Surrogate-model predictions

- α-Al2O3, Se_O-Se_O pair: estimated HSE06 equilibrium binding energy at the conduction band's bottom 0.31 eV
- monoclinic ZrO2, Ga on the Zr site next to a Ni_i interstitial: estimated HSE06 binding energy of the -1 complex 0.77 eV
- rhombohedral LaAlO3, Cl on O's site next to Fe on La's site: ML-predicted HSE06 complex binding energy with E_F at mid-gap 0.96 eV
- zinc-blende GaAs (F-43m), Si on As's site next to interstitial Be: ML-estimated HSE06 energy released by the reaction Si_As(-1) + Be_i(+2) → Si_As–Be_i(+1) 0.95 eV
- C (Fd-3m), substitutional Au on the C sublattice next to Se in place of one C atom: ML-predicted HSE06 energy lowering upon pairing, Au_C(-1) + Se_C(0) → Au_C–Se_C(-1) 5.46 eV
- monoclinic HfO2 (P21/c), one Mn atom in place of a host Hf atom and the Ni-on-Hf substitution on neighbouring sites: estimated HSE06 neutral-state association energy 0.44 eV
- wurtzite GaN (P63mc), nearest-neighbour pair of the Nb_Ga substitutional defect and Sc on the Ga sublattice: ML-HSE06 charge-conserving binding energy for Nb_Ga(+2) + Sc_Ga(0) → Nb_Ga–Sc_Ga(+2) 0.2 eV
- bixbyite In2O3 (Ia-3), V_In-C_i complex: ML-HSE06 binding energy of the complex formed via v_In(-3) + C_i(+2) → v_In–C_i(-1) 5.12 eV
- beta-Ga2O3 (C2/m), Ca replacing a Ga atom paired with a Cr interstitial: estimated HSE06 energy released by the reaction Ca_Ga(-1) + Cr_i(0) → Ca_Ga–Cr_i(-1) 0.32 eV
- zincite (ZnO), Zr_Zn-V_O complex: surrogate HSE06 binding energy (positive if they attract) (Zr_Zn(+2) + v_O(0) → Zr_Zn–v_O(+2)) -0.3 eV
- alpha-quartz SiO2 (P3221), Hf substituting for Si and one S atom in place of a host O atom side by side: estimated HSE06 binding energy (positive if they attract) (Fermi level at the valence band's top) 2.55 eV
- silicon, 1NN complex of Al substituting for Si with the Ga-on-Si substitution: ML-predicted HSE06 reaction energy gain for Al_Si(-1) + Ga_Si(-1) → Al_Si–Ga_Si(-2) -0.67 eV